Q: What does ML-r²SCAN+rVV10 with HSE06 band edges give for 1L-PtS2 on an aluminum (100) electrode (remark: this method failed a lab check)?
A: The barrier height Φ_Bn is 1.09 eV.

Q: What does ML-r²SCAN+rVV10 give for Mn4Fe8Sn3Sb3 (R3m)?
A: The shear elastic modulus is 43.9 GPa.

Q: What does ML-r²SCAN+rVV10 give for Cs3KCu2P2 (Pm) (at 300 K)?
A: The phonon thermal conductivity of the isotopically pure crystal is 0.67 W/m·K.

Task: estimate the ML-r2SCAN meta-GGA result for amorphous Al73Hf27 oxynitride with 48% N (remark: a learned potential made the glass).
Answer: low-frequency dielectric constant 13.3